- CuSn8Te4Au7F4 (space group P-1): ML-r2SCAN+rVV10 magnetic moment 0.000 μB per atom